# Machine-learning estimates for real and hypothetical materials (not first-principles results)

ML-r²SCAN predicts that B$_{4}$FeTa$_{2}$ [P4/mbm] has an electrical resistivity times electron mean free path (ρ·λ) for transport along the best axis of 15.4 ×10⁻¹⁶ Ω m². ML-r²SCAN+rVV10 gives Ca3La4Sc4Sb3O8 [I4/mmm] an electrical resistivity times electron mean free path (ρ·λ) for transport along the best axis of 25.7 ×10⁻¹⁶ Ω m². ML-r²SCAN gives Ti3Ga4CuNi2Pd9 [P4/mmm] an electrical resistivity times electron mean free path (ρ·λ) for transport along the best axis of 13.8 ×10⁻¹⁶ Ω m². ML-r²SCAN predicts that Ir$_{3}$RhSr [I4mm] has an electrical resistivity times electron mean free path (ρ·λ) for transport along the best axis of 9.8 ×10⁻¹⁶ Ω m². ML-r²SCAN gives Sr2Fe5Co5Ir7Rh [R-3m] an electrical resistivity times electron mean free path (ρ·λ) for transport along the best axis of 15.3 ×10⁻¹⁶ Ω m². ML-r²SCAN predicts that Al$_{4}$CuIrSc$_{2}$ [Amm2] has an electrical resistivity times electron mean free path (ρ·λ) for transport along the best axis of 13.1 ×10⁻¹⁶ Ω m². ML-r²SCAN gives LaOPTi [P4/nmm] an electrical resistivity times electron mean free path (ρ·λ) for transport along the best axis of 15.3 ×10⁻¹⁶ Ω m². ML-r²SCAN gives C$_{3}$Ti$_{2}$Tl$_{3}$Zr$_{4}$ [C2/c] an electrical resistivity times electron mean free path (ρ·λ) for transport along the best axis of 17.6 ×10⁻¹⁶ Ω m². ML-r²SCAN gives Mn$_{2}$Ni$_{5}$Rh$_{4}$ [C2/m] an electrical resistivity times electron mean free path (ρ·λ) for transport along the best axis of 11.1 ×10⁻¹⁶ Ω m². ML-r²SCAN predicts that NbSnO [P1] has an electrical resistivity times electron mean free path (ρ·λ) for transport along the best axis of 16.0 ×10⁻¹⁶ Ω m². ML-r²SCAN predicts that AlInPd$_{4}$Sc$_{2}$ [P$\bar{3}$m1] has an electrical resistivity times electron mean free path (ρ·λ) for transport along the best axis of 9.8 ×10⁻¹⁶ Ω m². ML-r²SCAN predicts that Nb2Au5Ir [Pbam] has an electrical resistivity times electron mean free path (ρ·λ) for transport along the best axis of 15.1 ×10⁻¹⁶ Ω m².